Values estimated by a neural network for possibly hypothetical materials (not calculations).

[ML-RPBE] CaInSnBi (space group Pmmm), (012) surface: H adsorption energy (RPBE) = 0.37 eV
[ML-r²SCAN+rVV10 with HSE06 band edges] PdCoO2(0001) on Ag2ZnSiS4(010) (remark: this method failed a lab check): Schottky barrier height for electrons = 1.34 eV
[ML-r²SCAN+D3] a-Te88Ga9Ge3 (remark: a learned potential made the glass): estimated bandgap without tail states = 0.87 eV
[ML-r2SCAN] Y3SbSe7 (space group Cmcm): isotopically pure average lattice thermal conductivity at 300 K (r2SCAN, BTE) = 1.11 W/mK
[ML-r²SCAN+rVV10 with HSE06 band edges] Au(111) on InOF(100) (remark: this method failed a lab check): Schottky barrier height for electrons = 0.35 eV
[an ML model of a dielectric-dependent hybrid+SOC] β-Al0.75In0.25GaO3/β-Al1.25In0.25Ga0.5O3 heterojunction, strained to β-In0.25Ga1.75O3 (010) (remark: this method failed a lab check): barrier height for holes going from β-Al0.75In0.25GaO3 to β-Al1.25In0.25Ga0.5O3 = 0.15 eV
[ML-r²SCAN+rVV10] (NH4)2SO4 (ammonium sulfate) (space group Pna2_1): estimated energy band gap = 5.86 eV
[ML-r²SCAN+rVV10] Mg4ZnSe5 (space group P3m1), (02-21) surface: ionization energy = 6.12 eV
[ML-r2SCAN] KAl2SbO6 (space group Pna21): high-frequency dielectric constant = 2.77
[ML-r2SCAN] amorphous Fe59B19P18Co4 alloy (remark: a learned potential made the glass; the modulus is about 15% above a fully relaxed glass's): Young's modulus of elasticity = 172 GPa
[ML-r2SCAN] Sc5Pd4Al (space group P4/mmm): Drude plasma energy ħΩ_p = 5.01 eV
[ML-r2SCAN] a-SiO2/a-HfO2 heterostructure with a ternary oxide interlayer of 50 cation% Ca and 50 cation% Zr at a cation sheet density of 3.6×10¹⁴ cm⁻² (remark: a learned potential made the glass; this method failed a lab check; the HfO2 is largely crystalline): ΔVT = -0.494 V
[ML-r2SCAN] AcPrCdO4 (space group P21/c) (remark: 4f levels left out): estimated energy band gap = 2.70 eV
[ML-r2SCAN] Mo2C on CdTe(001): interfacial energy γ = 1.67 J m-2
[ML-r²SCAN with HSE06's shift] a-Se58As27Sn15 (remark: a learned potential made the glass; this method failed a lab check): estimated Tauc gap energy ET = 1.25 eV
[ML-r2SCAN] La3MnO6 (space group Cmc2_1), neutral O vacancy (VO), O-rich: formation enthalpy = 3.63 eV
[ML-r²SCAN+rVV10 with HSE06 band edges] Cu2InAlTe4 (space group I-42m), Zr incorporated on the Al sublattice (ZrAl) (remark: further charges may be stable): transition level ε(0/−1) measured from the VBM = 1.18 eV
[ML-r²SCAN+rVV10] V5Se8 (space group P6_3/mmc): G-modulus = 48.8 GPa
[ML-HSE06] Rb2PdC2 (space group P-3m1): estimated energy band gap = 2.45 eV
[ML-r²SCAN with HSE06 band edges] InP (indium phosphide) (space group F-43m), Sn incorporated on the In sublattice (SnIn), in the growth limit that most favours this defect (remark: further charges may be stable): defect formation energy at mid-gap = -0.10 eV
[ML-r2SCAN] MgGa8Al2 (space group P-1), (201) slab: γ_surf = 0.54 J m-2
[ML-r2SCAN] Cu2Ca (space group I4/mmm): bulk modulus K = 59 GPa
[ML-r²SCAN with HSE06 band edges] Cd3In2Ge3O12 (space group Ia-3d), Mg incorporated on the In sublattice (MgIn), in the growth limit that most favours this defect (remark: further charges may be stable): defect formation energy at mid-gap = 1.23 eV
[ML-r²SCAN+U] Ba2TiO4 (space group P21/c) (remark: without LO-TO splitting): maximum zone-center phonon frequency (no LO-TO splitting) = 791 cm-1
[ML-r2SCAN] Mn4IrCu3 (space group P4mm), (001) slab: WF = 4.21 eV
[an ML model of a dielectric-dependent hybrid+SOC] β-Sc0.25Ga1.75O3/β-Al1.5In0.5O3 heterojunction, strained to β-Ga2O3 (−201) (remark: this method failed a lab check): barrier height for holes going from β-Sc0.25Ga1.75O3 to β-Al1.5In0.5O3 = 0.04 eV
[ML-r2SCAN] Cr6Re7 (space group R-3m), (0001) surface: γ_surf = 2.98 J m-2
[ML-r²SCAN+rVV10] a-H34N40Si26 (mass density 1.795 g cm⁻³) (remark: a learned potential made the glass): Young's modulus of elasticity = 63 GPa
[ML-GW (G0W0 from r²SCAN)] Sn3ReSe5 (space group Pc): estimated energy band gap = 0.94 eV
[ML-r²SCAN+rVV10] NbP(101)/Pt3Te4(0001) interface (remark: this method failed a lab check): ideal work of separation (W_sep) = 1.33 J m-2
[ML-r²SCAN+rVV10] Li13H9NOS (space group P2_1): average electron effective mass = 1.43 m₀
[ML-r2SCAN] Y3Mg3Ir (space group Fd-3m): estimated energy band gap = 0.00 eV